To the reader: each result here is what a machine-learned model estimates the named functional would give, not a calculation or measurement. Some random noise has been added.

Next is As occupying one Si site at the interface that Si(111) forms with ReSi (remark: an idealized interface), where surrogate r2SCAN puts the segregation energy (final minus initial energy as the dopant leaves the semiconductor interior for the best interface site) at about -0.2 eV.
When the W(110)/ZrN(001) (rock salt structure) stack with C at an areal density of 6.0 nm^-2 between the layers (remark: not checked against measurements) is treated with surrogate r2SCAN, the interfacial work of separation is about 2.38 J/m2.
Surrogate HSE06 neutral-state binding energy for Ni at an interstitial site captured by a single Ga vacancy in GaSb: 2.6 eV.
We consider the Ag(111)/Ta-ended tungsten carbide-type TaN(10-12) stack with Cl at 5.3 atoms per nm² between the layers (remark: this method has passed no lab check, and failed one on pairs that react), for which the surrogate r2SCAN+rVV10 work of separation is about 0.59 J/m2.
According to surrogate HSE06, the pairing energy (isolated neutral defects minus neutral pair, positive if bound) for Ni occupying one Ge site and a single vanadium interstitial in adjacent positions in the rutile GeO2 lattice equals 4.5 eV.
[surrogate r2SCAN] The interfacial work of separation (both surfaces relaxed, impurity retained by the one that binds it more strongly) for an interface holding O impurities at 4.1e14 cm⁻² between Cu(001) and TiSi-ended Mn5Si3-type Ti5Si3(10-11) (remark: not checked against measurements) is about 1.97 J/m².
Here the pair binding energy for an interstitial C atom captured by a single Cd vacancy in CdTe (F-43m) (remark: all defects neutral) is given by surrogate HSE06 as 2.16 eV.
Surrogate HSE06 predicts the neutral-pair binding energy (positive when the pair is more stable than its separate neutral parts) for the 1NN complex of substitutional Mg on the Si site with H at an interstitial site in SiGe (F-43m) to be about 1.7 eV.
Going by surrogate r2SCAN+rVV10, the film-substrate work of separation (including relaxation, with the impurity remaining on the surface where it is more stable) for a layer of Pt(001) on a substrate of fluorite-type SrF2(111) with 7.0e14 atoms/cm² of Si sandwiched between them (remark: this method failed a lab check: a work of adhesion's change between two substrates) should be 0.71 J/m².
For the Pt(001)/thortveitite-type Y2Si2O7(110) stack with 0.90 ML of Cl between the layers (remark: this method failed a lab check: a work of adhesion's change between two substrates), surrogate r2SCAN+rVV10 gives the relaxed work of separation as 0.6 J/m2.
If you need the relaxed separation work for Ag(001)/FeB-type HfSi(111) with a sheet density of 8.3e14 Cl atoms per cm² between film and substrate (remark: this method has passed no lab check, and failed one on pairs that react), surrogate r2SCAN+rVV10 gives 0.7 J/m².
For the segregation energy (best interface site versus semiconductor bulk, negative values favour pile-up) of the Pb/Si(001) heterointerface hosting substitutional Bi (remark: an idealized interface), surrogate r2SCAN yields -2.1 eV.
